Estimated by a model fitted to DFT

La4Ti3O12 (0001)/CdTe (111)A interface / ML-estimated r2SCAN+rVV10 / W_sep: 0.43 J/m²
I41/amd YSi2(001) on C2/m Al2O3(100) / ML-estimated r2SCAN+rVV10 (remark: this method failed a lab check: work of separation) / W_sep: 0.45 J/m²
YCo5 (11-21)/PrMg2 (110) interface / ML-estimated r2SCAN+rVV10 / W_sep: 3.05 J/m²
RhSi (110)/Mo3Si (100) interface / ML-estimated r2SCAN+rVV10 / W_sep: 4.1 J/m²
BaNb4O6 (001)/LaOS (201) interface / ML-estimated r2SCAN+rVV10 (remark: this method failed a lab check: work of separation) / W_sep: 1.33 J/m²
P63/mmc Zr2InN(0001) on I4/mcm Mo5Ge3(110) / ML-estimated r2SCAN+rVV10 / W_sep: 3.81 J/m²
SnF4 (001)/ZnGa2Te4 (100) interface / ML-estimated r2SCAN+rVV10 / W_sep: 0.21 J/m²
Pmmn Cu3Al(100) on Cmcm NbB(001) / ML-estimated r2SCAN+rVV10 / W_sep: 3.58 J/m²
Fe3O4 (100)/MoN (10-10) interface / ML-estimated r2SCAN+rVV10 / W_sep: 2.56 J/m²
C2/c Cu6Sn5(100) on Fm-3m Pt(100) / ML-estimated r2SCAN+rVV10 / W_sep: 3.64 J/m²
CeO2 (110)/Bi2MgO6 (110) interface / ML-estimated r2SCAN+rVV10 / W_sep: 1.41 J/m²
R-3m RbLaO2(10-14) on P63/mmc MoSe2(0001) / ML-estimated r2SCAN+rVV10 / W_sep: 0.43 J/m²
NiSb (0001)/LaCd (110) interface / ML-estimated r2SCAN+rVV10 / W_sep: 2.83 J/m²
KF (100)/TaON (100) interface / ML-estimated r2SCAN+rVV10 / W_sep: 1 J/m²
ZnGa2O4 (110)/TiCoSb (110) interface / ML-estimated r2SCAN+rVV10 / W_sep: 2.26 J/m²
NbTe2 (20-1)/LaMg2 (111) interface / ML-estimated r2SCAN+rVV10 / W_sep: 1.65 J/m²
P6/mmm YCo5(0001) on Imm2 Cu2GeTe3(101) / ML-estimated r2SCAN+rVV10 / W_sep: 2.45 J/m²
SrRuO3 (010)/Cu3TaS4 (100) interface / ML-estimated r2SCAN+rVV10 (remark: this method failed a lab check: work of separation) / W_sep: 1.26 J/m²
Nd (0001)/SnSe (100) [Pnma] interface / ML-estimated r2SCAN+rVV10 (remark: this method failed a lab check: work of separation) / W_sep: 1.77 J/m²
RuS2 (100)/monoclinic Al2O3 (100) interface / ML-estimated r2SCAN+rVV10 / W_sep: 0.49 J/m²
I-42d CuBSe2(110) on R-3m RbLaO2(0001) / ML-estimated r2SCAN+rVV10 / W_sep: 0.28 J/m²
P213 CoSi(111) on P6/mmm MgB2(10-10) / ML-estimated r2SCAN+rVV10 / W_sep: 4.32 J/m²
Im-3m V(110) on Cmcm BaZnOS(110) / ML-estimated r2SCAN+rVV10 (remark: this method failed a lab check: work of separation) / W_sep: 2.93 J/m²
NiSb (10-10)/Lu2WO6 (001) interface / ML-estimated r2SCAN+rVV10 (remark: this method failed a lab check: work of separation) / W_sep: 0.94 J/m²
Cu2SnTe3 (010)/ScPdSb (100) interface / ML-estimated r2SCAN+rVV10 (remark: this method failed a lab check: work of separation) / W_sep: 1.06 J/m²
Ca (111)/Sr2TiO4 (110) interface / ML-estimated r2SCAN+rVV10 (remark: this method failed a lab check: work of separation) / W_sep: 1.3 J/m²
Nb3Al2C (110)/Gd2Sn2O7 (110) interface / ML-estimated r2SCAN+rVV10 (remark: this method failed a lab check: work of separation) / W_sep: 2.22 J/m²
Co2Si (001)/Fe2O3 (10-11) interface / ML-estimated r2SCAN+rVV10 (remark: this method failed a lab check: work of separation) / W_sep: 2.28 J/m²
PdSi (101)/Nd2O2S (0001) interface / ML-estimated r2SCAN+rVV10 (remark: this method failed a lab check: work of separation) / W_sep: 1.14 J/m²
Fd-3m ZrW2(100) on Pbam Y4C5(010) / ML-estimated r2SCAN+rVV10 / W_sep: 3.68 J/m²
Pd5B2 (100)/CeO2 (110) interface / ML-estimated r2SCAN+rVV10 (remark: this method failed a lab check: work of separation) / W_sep: 1.42 J/m²
Fm-3m Pt(111) on Cmcm Fe3Al2Si4(010) / ML-estimated r2SCAN+rVV10 / W_sep: 4.4 J/m²